Estimates for ideal, clean interfaces

compound	functional	work of separation [J/m²]
Pnnm FeP2(001) on Fdd2 PtF4(110)	surrogate r2SCAN+rVV10	1.8